Values estimated by a neural network for real and hypothetical materials (not first-principles results)

Mg$_2$GeO$_2$(BO$_3$) in Pbam by ML-r2SCAN+U => bandgap pressure coefficient α$_P$ 10 meV/GPa